| Compound | Method | Remark | Predicted gap without tail states [eV] |
|---|---|---|---|
| a-As16Ge5Se79 | ML-r2SCAN+D3 | a learned potential made the glass | 1.65 |